# Learned estimates of DFT results for possibly hypothetical materials

compound & space group & theory & remark & result \\
\hline
RuAl (110)/RuB$_2$ (110) (ruthenium diboride structure) stack & - & ML-r²SCAN+rVV10 & this method failed a lab check & wetting angle 55 degrees \\
Ac$_3$Ga$_5$TaO$_{14}$ & P321 & ML-r²SCAN & - & ε$_2$ at 1 eV excluding the intraband (Drude) term 0.79 \\